Estimates for ideal, clean interfaces

- Fm-3m Th(111) on Fm-3m Ni(110): ML-r2SCAN+rVV10 work of separation 4.2 J/m²
- tetragonal scandium phosphate (110)/tetragonal InPS4(100) junction: ML-r2SCAN+rVV10 work of separation 0.3 J/m²
- Pmmn Ag3Sn(001) on Pm-3m TiRu(100): ML-r2SCAN+rVV10 work of separation 3.2 J/m²
- orthorhombic Ti3B4(001)/cubic xenon(110) junction: ML-r2SCAN+rVV10 (remark: this method failed a lab check: work of separation) work of separation 0.2 J/m²
- cubic Mo3Ge(111)/C15 NdMg2(111) junction: ML-r2SCAN+rVV10 work of separation 3.1 J/m²
- F-43m InP(111)B on R-3m Sb2Te3(0001): ML-r2SCAN+rVV10 work of separation 0.4 J/m²
- Cmcm YGe(010) on P63/mmc V2AlC(0001): ML-r2SCAN+rVV10 work of separation 3.7 J/m²
- orthorhombic La2TiO5(001)/monoclinic PbTi3O7(100) junction: ML-r2SCAN+rVV10 work of separation 2.1 J/m²
- tetragonal pentatantalum trisilicide (101)/fcc copper(100) junction: ML-r2SCAN+rVV10 work of separation 3.5 J/m²
- MAX-phase Zr2InN(0001)/spinel magnesium orthogermanate (111) junction: ML-r2SCAN+rVV10 (remark: this method failed a lab check: work of separation) work of separation 4.1 J/m²
- cubic LuMg(110)/rhombohedral boron subphosphide (10-11) junction: ML-r2SCAN+rVV10 (remark: this method failed a lab check: work of separation) work of separation 4.2 J/m²
- niobium disilicide (11−21)/rhodium(111) interface: ML-r2SCAN+rVV10 (remark: this method has passed no lab check, and failed one on pairs that react) work of separation 5.2 J/m²
- cubic YPd3(100)/tetragonal titanium aluminide (110) junction: ML-r2SCAN+rVV10 work of separation 4.8 J/m²
- tetragonal tribarium silicate (001)/orthorhombic Ag2BaSnSe4(001) junction: ML-r2SCAN+rVV10 work of separation 0.9 J/m²
- Pmmn Cu3Al(100) on P-421m BaTe3(100): ML-r2SCAN+rVV10 (remark: this method failed a lab check: work of separation) work of separation 1.5 J/m²
- orthorhombic LaAsTe(100)/rhombohedral bismuth selenide (0001) junction: ML-r2SCAN+rVV10 work of separation 0.5 J/m²
- cubic NiMnSb(100)/cubic Pd3Sn(111) junction: ML-r2SCAN+rVV10 work of separation 2.8 J/m²
- R3m NiS(02-21) on R-3m RbTmO2(10-14): ML-r2SCAN+rVV10 (remark: this method failed a lab check: work of separation) work of separation 0.8 J/m²
- Pm-3m Ba3SnO(100) on Cmcm LaRh(010): ML-r2SCAN+rVV10 work of separation 1.1 J/m²
- NaTl-type LiGa(111)/palmierite-type Ba3P2O8(0001) junction: ML-r2SCAN+rVV10 (remark: this method failed a lab check: work of separation) work of separation 0.6 J/m²
- P4/mmm CoPt(001) on I4/m Hf5Te4(100): ML-r2SCAN+rVV10 work of separation 2.3 J/m²
- hexagonal ruthenium(0001)/rhombohedral Ba2NF(0001) junction: ML-r2SCAN+rVV10 (remark: this method failed a lab check: work of separation) work of separation 1.2 J/m²
- P63/mmc LaSeF(10-14) on P21/c NdSe2(100): ML-r2SCAN+rVV10 work of separation 0.9 J/m²
- C2/m TaAs2(10-1) on I-42d SiO2(101): ML-r2SCAN+rVV10 (remark: this method failed a lab check: work of separation) work of separation 1.5 J/m²
- Fm-3m Ag(111) on I41/amd Sn(100): ML-r2SCAN+rVV10 work of separation 1.5 J/m²
- tantalum nitride (10-10) (P-62m)/tin selenide (111) (Cmcm) junction: ML-r2SCAN+rVV10 (remark: this method failed a lab check: work of separation) work of separation 2.3 J/m²
- cubic Ca3SnO(110)/rhombohedral aluminum fluoride (10-14) junction: ML-r2SCAN+rVV10 work of separation 1.1 J/m²
- F-43m ZnTe(111)B on P63/mmc MoSe2(0001): ML-r2SCAN+rVV10 work of separation 0.2 J/m²
- B2 HoRh(110)/hexagonal molybdenum disulfide (0001) junction: ML-r2SCAN+rVV10 (remark: this method failed a lab check: work of separation) work of separation 1.4 J/m²
- I4/mmm WSi2(110) on Fm-3m Cs2TeBr6(111): ML-r2SCAN+rVV10 (remark: this method failed a lab check: work of separation) work of separation 1 J/m²
- L12 trinickel silicide (100)/D03 LaMg3(100) junction: ML-r2SCAN+rVV10 work of separation 3.2 J/m²
- cubic LaCd(100)/palmierite-type Ba3P2O8(0001) junction: ML-r2SCAN+rVV10 (remark: this method failed a lab check: work of separation) work of separation 0.5 J/m²